Surrogate-model predictions

ML-estimated HSE06 predicts that P at a Ga site next to Zn replacing a Ga atom in beta-Ga2O3 (C2/m) has a pair binding energy for a Fermi level at mid-gap of 1.02 eV.

estimated HSE06 predicts that Lu at a site normally held by Hf next to a vacant Hf site in monoclinic HfO2 (P21/c) has a binding energy for Lu_Hf(-1) + v_Hf(+1) → Lu_Hf–v_Hf(0) of 0.6 eV.

ML-HSE06 gives the Br_O-Ti_Al pair in alpha-Al2O3 (R-3c) a binding energy (positive if they attract) (Br_O(+1) + Ti_Al(-1) → Br_O–Ti_Al(0)) of 1.04 eV.